Predictions of a model fitted to DFT for real and hypothetical materials.

Calculations on Rh4Cu3 in I4/mmm with ML-DFT (r2SCAN) yield an estimated band gap of 0.00 eV. With ML-DFT (r2SCAN), we obtain for monoclinic Y₅CuS₄ in C2/m an estimated band gap of 0.00 eV.